Estimates, from a fitted model

# ML-estimated second-order elastic constant C11 [GPa]; ML-estimated bulk modulus [GPa]
K<sub>2</sub>C<sub>3</sub>SeCl<sub>9</sub> 15 10.1
Ti<sub>1.4</sub>Al<sub>0.6</sub> 180 110
Fe<sub>0.49</sub>Ni<sub>0.51</sub> (#229) 240 172
Si7GeS16 (P3121) 43 25.8
SnAl<sub>3</sub> 100 65
RbZnCl3 28 15.6
HgTcK2CsF9 52 34.1
Eu<sub>0.4</sub>Ne<sub>0.6</sub> 20 11.1
LaGe<sub>12</sub>Ru<sub>4</sub> 220 131
Ni<sub>10</sub>Co<sub>3</sub>Ho<sub>3</sub>B<sub>2</sub> 250 164
BaHg<sub>2</sub>Te<sub>5</sub>Zn<sub>2</sub> 63 34.9
Ti<sub>0.9</sub>V<sub>0.1</sub> (#229) 130 102
PbSr<sub>0.2</sub>Nb<sub>0.8</sub>S<sub>3</sub> 64 45.6
Ce<sub>3</sub>P<sub>4</sub> 150 85
Ge<sub>2</sub>In<sub>2</sub>Ni<sub>3</sub>Si<sub>7</sub> 180 111
BiNaRb<sub>2</sub>Cl<sub>6</sub> 35 19.5